ML estimates (not first-principles results).

Calculations on amorphous tantalum titanium zinc oxide (Ti/(Ta+Ti+Zn) = 0.19, Zn/(Ta+Ti+Zn) = 0.15) with ML-DFT (r2SCAN) (remark: a learned potential made the glass) yield a static k value of 20.4. Calculations on amorphous Ge53As21S26 with ML-DFT (r2SCAN) (remark: a learned potential made the glass) yield a static k value of 20.6. Calculations on amorphous Si0.744B0.14N0.116:H (14 at.% H, ρ = 2.071 g/cm³) with ML-DFT (r2SCAN) (remark: a learned potential made the glass) yield a static k value of 14.2. Calculations on amorphous Ag57B43 at 1.802 g/cm³ with ML-DFT (r2SCAN) (remark: a learned potential made the glass) yield a static k value of 15.8. Calculations on amorphous Si67C26F7 at 2.130 g/cm³ with ML-DFT (r2SCAN) (remark: a learned potential made the glass) yield a static k value of 14.0. Calculations on amorphous B61W27Mg12 oxide with ML-DFT (r2SCAN) (remark: a learned potential made the glass) yield a static k value of 6.14. Calculations on amorphous titanium niobium lanthanum oxide (Nb/(Ti+Nb+La) = 0.15, La/(Ti+Nb+La) = 0.04) with ML-DFT (r2SCAN) (remark: a learned potential made the glass) yield a static k value of 31.4. Calculations on amorphous titanium silicon zirconium sodium oxide (Si/(Ti+Si+Zr+Na) = 0.36, Zr/(Ti+Si+Zr+Na) = 0.09, Na/(Ti+Si+Zr+Na) = 0.07) with ML-DFT (r2SCAN) (remark: a learned potential made the glass) yield a static k value of 12.6. Calculations on amorphous Si64Ni5Sb7S24 with ML-DFT (r2SCAN) (remark: a learned potential made the glass) yield a static k value of 12.9. With ML-DFT (r2SCAN), we obtain for amorphous phosphorus titanium oxide (Ti/(P+Ti) = 0.42) (remark: a learned potential made the glass) a static k value of 11.2. Calculations on amorphous Hf67Sr33 oxide with ML-DFT (r2SCAN) (remark: a learned potential made the glass) yield a static k value of 16.2. Calculations on amorphous SiBBaON (22.3 at.% Si, 11.1 at.% B, 9.4 at.% Ba, 30.3 at.% O and 26.9 at.% N) with ML-DFT (r2SCAN) (remark: a learned potential made the glass) yield a static k value of 8.5.